Estimates, from a fitted model

ordered Al0.5Ga0.5Sb (P-4m2) shows an ML-estimated thermal conductivity of around 23.8 W/(m K).
K2Mg3Te4 shows an ML-estimated energy gap of around 2.4 electron volts.
Al0.55In0.45Sb shows an ML-estimated energy gap of around 1.2 electron volts.
CsHg3Dy2O5 shows an ML-estimated volume per atom of around 18.1 Å³.
Cs5Nb3Bi3IO18 shows an ML-estimated energy gap of around 2.7 electron volts.
Ba0.8V0.2BrF shows an ML-estimated energy gap of around 3.0 electron volts.
Nd(GaS2)3 shows an ML-estimated energy gap of around 2.6 electron volts.
Ga1.52Fe0.48O3 shows an ML-estimated energy gap of around 2.9 electron volts.
Eu2GeY2O8 shows an ML-estimated thermal conductivity of around 3.80 W/(m K).
dysprosium disulfide shows an ML-estimated C_11 of around 139 GPa.
SmMn3B shows an ML-estimated lattice part of the thermal conductivity of around 63 W m⁻¹ K⁻¹.
Ba1.95Ca0.05MgMoO6 shows an ML-estimated energy gap of around 2.7 electron volts.
NaCoFeF6 (P321) shows an ML-estimated unit-cell parameter a of around 0.691 nm.
GaAs0.36P0.64 shows an ML-estimated highest phonon frequency of around 364 cm⁻¹.
ordered Ba0.5Sr0.5CO3 shows an ML-estimated incompressibility of around 45 GPa.
SrCdSe2 shows an ML-estimated energy gap of around 2.3 electron volts.